# Output of a DFT surrogate for known or invented materials (not simulated directly)

ML-r2SCAN meta-GGA run on Ga2AsSb(001) contacted by ScAg4 finished: interface energy per unit area = 0.24 J/m2
ML-r2SCAN meta-GGA run on VSi2 on GaN(0001) finished: interface energy per unit area = 1.94 J/m2
ML-r2SCAN meta-GGA run on AlGaN2(0001) contacted by CoSi2 finished: interface energy per unit area = 1.45 J/m2
ML-r2SCAN meta-GGA run on AlP(110) contacted by Ni3Sb finished: interface energy per unit area = 0.70 J/m2